Estimates for ideal, clean interfaces

ML-r2SCAN+rVV10 predicts that Ni (111) on Sr2PdO3 (001) (remark: this method failed a lab check: work of separation) has a work of separation of 0.88 J/m².

ML-r2SCAN+rVV10 predicts that monoclinic Al2O3 (100) on Ca3WO6 (001) has a work of separation of 1.48 J/m².

ML-r2SCAN+rVV10 predicts that Cmmm BiTi8O7(010) on Cmcm CaAg(111) has a work of separation of 1.49 J/m².

ML-r2SCAN+rVV10 predicts that CaBr2 (110) on rhombohedral Al2O3 (11-23) has a work of separation of 0.9 J/m².

ML-r2SCAN+rVV10 gives hexagonal BN (0001) on RbIO3 (11-20) a work of separation of 0.29 J/m².

ML-r2SCAN+rVV10 gives C2/m GaTe(20-1) on R-3m RbTmS2(10-14) a work of separation of 0.24 J/m².

ML-r2SCAN+rVV10 gives YGe (001) on SrIn2P2 (0001) (remark: this method failed a lab check: work of separation) a work of separation of 1.62 J/m².

ML-r2SCAN+rVV10 predicts that ZrNi3 (10-10) on Pd7Se4 (100) has a work of separation of 3.39 J/m².